Approximate values: calculated results with some random noise added.

With the approximate HSE06 hybrid DFT functional, the binding energy (positive if they attract) (between neutral defects) for a pair made of a N-on-O substitution and a N-on-O substitution (NO–NO) in rhombohedral perovskite LAO works out to 1.10 eV.
Entry for the ZnTe₀.₂₅S₀.₇₅/Hg₀.₅₆₂₅Zn₀.₄₃₇₅S₀.₉₃₇₅Te₀.₀₆₂₅ interface on GaAs(001): approximate HSE06 + SOC electron barrier from the first layer into the second = -1.24 eV.
Note on the Ge₀.₅₆₂₅Si₀.₄₃₇₅/Si₀.₄₃₇₅Ge₀.₄₃₇₅Sn₀.₁₂₅ interface on Ge(001): electron barrier from the first layer into the second with approximate HSE06 + SOC is 0.2 eV.
Approximate HSE06 hybrid DFT puts the transition level below conduction band (0/-1) for Li on Ga's site next to Mg on Ga's site in wurtzite GaN (P63mc) (remark: the host may rearrange around Li_Ga–Mg_Ga(0)) at about 2.17 eV.
Estimated binding energy (positive if they attract) (B_Si(-1) + Ga_Si(-1) → B_Si–Ga_Si(-2)) for B on Si's site next to Ga on Si's site in zinc-blende SiGe (F-43m, an ordered alloy) (remark: B_Si–Ga_Si(-2) can rearrange into a lower defect; B_Si(-1) can rearrange into a lower defect) (approximate r2SCAN meta-GGA): about -0.4 eV.
Property: transition level above valence band (+1/-1); system: a pair made of a Ge-on-Y substitution and interstitial O (Ge_Y–Oᵢ) in cubic yttria (remark: Ge_Y–O_i(-1) is lower with its parts further apart); approximate PBE0 value: 2.8 eV.
